Values estimated by a neural network for materials that may not exist

indium in silver at 850 K / ML-r2SCAN meta-GGA / intergranular segregation free energy -0.1 eV
monoclinic Bi2Ca2S5 (10-1) surface [P21/c], from the bulk band edges / ML-r2SCAN+rVV10 / ionization potential (IP) 5.0 eV
monoclinic Pd2Bi2Ti2HfAs4 [Pm] / ML-r2SCAN meta-GGA / shear modulus μ 40 GPa
monoclinic C2H6O6P2Pu [P21/c] / ML-r2SCAN+rVV10 / average electron effective mass 28 m_0
monoclinic In8NiY2 [C2/m] / ML-r2SCAN meta-GGA / shear modulus μ 29 GPa
TiCrIrGa [F-43m] / ML-r2SCAN meta-GGA / estimated band-gap energy 0.0 eV
Ni3Si/c-BN(110) / ML-r2SCAN with HSE06 band edges (remark: this method failed a lab check) / electron barrier height 3.0 eV
KNbO3–LaAl0.5Sc0.5O3 heterointerface on a (001) SrZr0.25Sn0.75O3 substrate / an ML model of a dielectric-dependent hybrid with spin–orbit coupling (remark: this method failed a lab check) / Ec(LaAl0.5Sc0.5O3) - Ec(KNbO3) 3.2 eV
chlorine in gold at 550 K / ML-r2SCAN meta-GGA / intergranular segregation free energy -0.5 eV
K(110) coating on baddeleyite-structured HfO2(−111) / ML-r2SCAN+rVV10 with HSE06 band edges / electron barrier height 0.7 eV
amorphous S oxynitride with 54% N / ML-r2SCAN meta-GGA (remark: a learned potential made the glass) / zero-frequency dielectric constant 6.8
Y2WO6 [P42/mnm] / ML-r2SCAN meta-GGA / B0 178 GPa